A fitted model's guesses for possibly hypothetical materials (not first-principles results)

We ran ML-r²SCAN on Al and Pt on each other's sites in Pt6Ga8Al (R-3) (charge: 0) and found that its energy required to interchange two atoms on nearby lattice sites is 1.69 eV. We ran ML-r²SCAN on the interchange of one Ni atom and one Zn atom in tetragonal Al$_4$ZnNi (P4/mcc) (charge: 0) and found that its energy required to interchange two atoms on nearby lattice sites is 0.32 eV. When the interchange of one Hg atom and one Na atom in orthorhombic HgNaH$_3$ (Pnma) (charge: 0) is calculated with ML-r²SCAN, the energy required to interchange two atoms on nearby lattice sites is 1.31 eV. We ran ML-r²SCAN on the interchange of one Ge atom and one Mg atom in tetragonal magnesium germanium phosphide (I$\bar{4}$2d) (charge: 0) and found that its energy required to interchange two atoms on nearby lattice sites is 1.48 eV. When the interchange of one Ir atom and one Se atom in orthorhombic iridium diselenide (Pnma) (charge: 0) is calculated with ML-r²SCAN, the energy required to interchange two atoms on nearby lattice sites is 3.72 eV. When Mg and Ca on each other's sites in Ca3Pr2Mg4O10 (P3m1) (charge: 0) is calculated with ML-r²SCAN, the energy required to interchange two atoms on nearby lattice sites is 0.19 eV. We ran ML-r²SCAN on the interchange of one Ni atom and one Pt atom in tetragonal PtNiW (P$\bar{4}$) (charge: 0) and found that its energy required to interchange two atoms on nearby lattice sites is 0.08 eV. We ran ML-r2SCAN+rVV10 on the interchange of one Mo atom and one Se atom in triclinic Mo$_9$Cu$_6$Se$_{14}$S (P$\bar{1}$) (charge: 0) and found that its energy required to interchange two atoms on nearby lattice sites is 4.93 eV. When the interchange of one Sc atom and one Sn atom in cubic OsSnSc$_3$ (Pm$\bar{3}$m) (charge: 0) is calculated with ML-r²SCAN, the energy required to interchange two atoms on nearby lattice sites is 2.34 eV. We ran ML-r²SCAN on the interchange of one Ag atom and one Tl atom in tetragonal TlAgS$_2$ (I$\bar{4}$2d) (charge: 0) and found that its energy required to interchange two atoms on nearby lattice sites is 0.85 eV. When In and Ir on each other's sites in La3IrIn5 (P-62m) (charge: 0) is calculated with ML-r²SCAN, the energy required to interchange two atoms on nearby lattice sites is 0.61 eV. We ran ML-r2SCAN+rVV10 on the interchange of one Ga atom and one N atom in hexagonal gallium(III) nitride (P6$_3$/mmc) (charge: 0) and found that its energy required to interchange two atoms on nearby lattice sites is 11.34 eV. We ran ML-r2SCAN+U on the interchange of one Ni atom and one Sn atom in rhombohedral SnNiO$_2$ (R$\bar{3}$m) (charge: 0) and found that its energy required to interchange two atoms on nearby lattice sites is 2.01 eV. We ran ML-r²SCAN on the interchange of one Zn atom and one Mn atom in orthorhombic MnZnO$_3$ (Pnma) (charge: 0) and found that its energy required to interchange two atoms on nearby lattice sites is 1.53 eV. When the interchange of one Bi atom and one Ga atom in tetragonal BiGa$_2$Li$_3$Se$_6$ (I$\bar{4}$) (charge: 0) is calculated with ML-r²SCAN, the energy required to interchange two atoms on nearby lattice sites is 1.25 eV. We ran ML-r²SCAN on Al and Ir on each other's sites in Y5IrAl4 (P4/mmm) (charge: 0) and found that its energy required to interchange two atoms on nearby lattice sites is 0.39 eV. We ran ML-r2SCAN+rVV10 on the interchange of one Nb atom and one Co atom in orthorhombic CoNbTe$_5$ (Cmcm) (charge: 0) and found that its energy required to interchange two atoms on nearby lattice sites is 1.86 eV. We ran ML-r²SCAN on the interchange of one Au atom and one Ga atom in orthorhombic Ga$_3$AuTi$_2$ (Imm2) (charge: 0) and found that its energy required to interchange two atoms on nearby lattice sites is 0.45 eV. We ran ML-r²SCAN on Al and Sr on each other's sites in Sr13Al14 (C2/m) (charge: 0) and found that its energy required to interchange two atoms on nearby lattice sites is 1.71 eV. We ran ML-r2SCAN+rVV10 on the interchange of one Te atom and one Zn atom in cubic ordered ZnTe$_{0.25}$S$_{0.75}$ (P$\bar{4}$3m) (charge: 0) and found that its energy required to interchange two atoms on nearby lattice sites is 5.54 eV. When P and Eu on each other's sites in Na5EuTaP4 (Cc) (charge: 0) is calculated with ML-r²SCAN, the energy required to interchange two atoms on nearby lattice sites is 3.28 eV. We ran ML-r²SCAN on the interchange of one Co atom and one Si atom in orthorhombic dicobalt silicide (charge: 0) and found that its energy required to interchange two atoms on nearby lattice sites is 1.55 eV. We ran ML-r²SCAN on the interchange of one Ge atom and one Ir atom in monoclinic IrNiGe$_2$ (P2$_1$/m) (charge: 0) and found that its energy required to interchange two atoms on nearby lattice sites is 2.63 eV. When the interchange of one As atom and one Co atom in monoclinic Co$_2$Sr$_3$As$_4$ (C2/c) (charge: 0) is calculated with ML-r2SCAN+rVV10, the energy required to interchange two atoms on nearby lattice sites is 2.39 eV.